A fitted model's guesses.

We ran ML-r²SCAN+rVV10 on I4/mcm SrS2(001) on P6322 SrTa4O11(10-12) (remark: this method failed a lab check) and found that its interface separation energy is 1.14 J m-2.